Estimates for ideal, clean interfaces

Crystal & Theory & Remark & Work of separation [J/m²] \\
\hline
K (110)/V-terminated V$_3$Si (001) interface & ML-estimated r2SCAN+rVV10 & this method has passed no lab check, and failed one on pairs that react & 0.91 \\
Sr (001)/KTaO$_3$ (110) interface & ML-estimated r2SCAN+rVV10 & this method failed a lab check: a work of adhesion's change between two substrates & 1.15 \\